Note: every value here is a machine-learned estimate of the named method's result; none was calculated or measured. Some random noise has been added.

ML-estimated r2SCAN puts the interfacial segregation energy (energy at the preferred interface site, taking the semiconductor interior as zero) for B at an interstitial site at the buried interface of Pt3Si (cementite type)-covered Ge (001) (remark: an idealized interface) at about -3.4 eV.
Q: What is the ML-estimated HSE06 complex binding energy for neutral pair from neutral constituents (positive = bound) for a pair made of an Al interstitial defect and a Zr interstitial defect in gallium antimonide (GaSb)? A: 0.98 eV.
With the ML-estimated r2SCAN functional, the interface segregation energy (referenced to the dopant inside the semiconductor, negative if the best interface site attracts it) for a substitutional As atom at the junction of Y2Au and Si (001) (remark: an idealized interface) works out to about -1.4 eV.
ML-estimated r2SCAN predicts the film-substrate work of separation (including relaxation, with the impurity remaining on the surface where it is more stable) for Mg (0001) in contact with ζ-Fe2N-structured Mo2C (111) across an interface containing Al impurities at 1.3e15 cm⁻² (remark: not checked against measurements) to be 1.6 J m-2.
With ML-estimated HSE06, the binding energy (positive if they attract) (between neutral defects) for a Zr interstitial adjacent to a Sn dopant on a Si site in Hf1 O4 Si1 (I4$_1$/amd) is about 3.15 eV.
According to ML-estimated HSE06, the binding energy (positive if they attract) (between neutral defects) for a complex of substitutional Nb on the Cu site and the Cu self-interstitial in cuprite Cu2O equals 0.8 eV.
Turning to a pair made of a vanadium substitutional on Ge and an Ag substitutional on Si in zinc-blende Si0.5Ge0.5 (#216, alloy with ordered site occupancy), the ML-estimated HSE06 Eb (neutral pair from neutral constituents, energy cost of separating the pair) amounts to 1.4 eV.
As for Cu (001) on wurtzite-structured ZnO (10-10) with 8.0 atoms/nm² of Cl where the two meet (remark: not checked against measurements), the relaxed separation work with ML-estimated r2SCAN comes out at about 0.1 J m-2.
